Surrogate-model predictions for known or invented materials

When Ni₃Si on InGaP₂(001) is calculated with ML-r2SCAN with HSE06 band edges (remark: this method failed a lab check), the electron barrier height is 0.86 eV.
We ran ML-r2SCAN with HSE06 band edges on PdSn₃ on O-terminated diamond(001) (remark: this method failed a lab check) and found that its electron barrier height is 3.42 eV.